glassy 31.5La₂O₃-26Sc₂O₃-42.5TiO₂ (mol%) was studied in ML-r²SCAN with HSE06's shift (remark: a learned potential made the glass; this method failed a lab check), where its estimated Tauc band gap equals 4.64 eV.
P63cm GdInO3(10-10) on Fm-3m Ir(100) was studied in ML-r²SCAN+rVV10 (remark: this method failed a lab check), where its W_sep equals 2.18 J m-2.
Within ML-DFT (PBEsol), the (201̄) surface plane of Ti₄GaC₂As (C2/m) is found to have a specific surface energy of 1.83 J m-2.
a TiSi₃ electrode on a-HfSiO₄ was studied in ML-DFT (r2SCAN) (remark: a learned potential made the glass), where its work of separation W_sep without relaxation equals 0.98 J m-2.